{"formula": "In3 Sc2 Zn1", "sg": "Fmmm", "xc": "ML-r²SCAN, quasi-harmonic to first order", "αV/3 at 300 K (r2SCAN) [10⁻⁶/K]": 15.4}
{"formula": "Cd1 Ge1 I6 Rb2", "sg": "Fm3̄m", "xc": "ML-r²SCAN+rVV10", "ΔHf [eV atom⁻¹]": -0.98}